Output of a DFT surrogate for real and hypothetical materials (not first-principles results)

* F4̄3m GaP (110)/Pnma SrH₂ (100): ML-r2SCAN+rVV10 with HSE06 band edges barrier height for holes going from GaP to SrH₂ 1.69 eV
* VTmO₄ (vanadium thulium oxide) [I4̄]: ML-GW (G₀W₀@HSE06) (remark: 4f levels left out) estimated E_g 5.81 eV
* Li8CaZrC2N2 [C2/c]: ML-r2SCAN estimated E_g 1.25 eV
* FrOs₂O₆ (francium osmium oxide) [Fd3̄m], (111) face: ML-RPBE RPBE ΔE_ads(*O) 1.54 eV
* a-Si₀.₇₂Zr₀.₂₈O₂: ML-r2SCAN+rVV10 (remark: a learned potential made the glass) modulus of elasticity in tension 69 GPa
* Li-Fe-Zn compound Li₂FeZn₂ [I4₁/amd]: ML-r2SCAN enthalpy of formation 0.03 eV atom⁻¹
* Rb4As2S5 [Cm]: ML-r2SCAN+rVV10 m_e* 1.23 m0
* Li₃Ti₄PdAu₃In₃Ge [Cm]: ML-r2SCAN+rVV10 rigidity modulus 52 GPa
* Ba₆As₃O [Cmc2₁]: ML-r2SCAN+U average linear thermal expansivity at T = 300 K 14.8 ×10⁻⁶ K⁻¹
* LaMg/a-Al₂O₃ interface: ML-r2SCAN (remark: a learned potential made the glass) ideal work of separation with unrelaxed surfaces 2.63 J m-2
* Cu2MgSiS4 [Pmn21]: ML-r2SCAN ε(0) 8.1
* strontium [P6/mmm], dilute limit of Fe doping: ML-r2SCAN ΔH_sol (elemental solute reference) 1.55 eV
* a-Ge₀.₃₄Si₀.₂₃Sb₀.₁₃Te₀.₁₅Se₀.₁₅: ML-r2SCAN+D3 (remark: a learned potential made the glass) per-atom formation energy 0.01 eV atom⁻¹
* Pm3̄n W (110) on a P4̄m2 Si₃Ge (112) [diamond structure (110)] substrate: ML-r2SCAN+rVV10 with HSE06 band edges (remark: this method failed a lab check) n-type SBH 0.39 eV
* CuZn (110) coating on Zr-terminated SrZrO₃ (010): ML-r2SCAN+rVV10 (remark: this method failed a lab check) ideal work of separation (W_sep) 1.01 J m-2
* CuMgZnInSe4 [I-4], (310) surface: ML-r2SCAN+rVV10 surface energy per unit area 0.69 J m-2